{"compound": "Mo", "space_group": "P63/mmc", "system": "dilute Mn solute", "method": "ML-DFT-r2SCAN", "enthalpy of solution from the pure element [eV]": 0.3}
{"compound": "La₂HfO₄ (001)", "space_group": "Pnma", "method": "ML-DFT-r2SCAN", "surface energy σ [J m⁻²]": 0.9}
{"compound": "amorphous Si₀.₅₉Y₀.₄₁O₀.₉₇₄N₀.₅₄₈", "method": "an ML model of a learned potential", "volumetric mass density [g/cm^3]": 3.9}
{"compound": "cubic CoSi₂(111)/hexagonal WS₂(0001) interface", "method": "ML-r2SCAN+rVV10", "remark": "this method failed a lab check", "ideal work of separation (W_sep) [J m⁻²]": 0.4}
{"compound": "Sr₇CaAu₁₆", "space_group": "P3m1", "method": "ML-DFT-r2SCAN", "room-temperature resistivity [μΩ·cm]": 27}
{"compound": "Co(0001) on TiSi-ended Ti5Si3(10−11) (Mn5Si3 structure)", "method": "ML-r2SCAN+rVV10", "remark": "this method failed a lab check", "separation work [J m⁻²]": 3.8}
{"compound": "NiIn₂", "space_group": "I4/mcm", "method": "ML-DFT-r2SCAN", "room-temperature resistivity [μΩ·cm]": 10}
{"compound": "Rh(111)/LaInO₃(001)", "method": "ML-r2SCAN+rVV10 with HSE06 band edges", "n-type barrier height [eV]": 1.9}